Estimates for ideal, clean interfaces

{"compound": "cubic DyH2(111) on orthorhombic Zr3AlN(010)", "method": "estimated r²SCAN+rVV10", "interface separation energy [J m⁻²]": 1.96}
{"compound": "tetragonal Nb4O5(201) on trigonal HfTe2(0001)", "method": "estimated r²SCAN+rVV10", "interface separation energy [J m⁻²]": 0.72}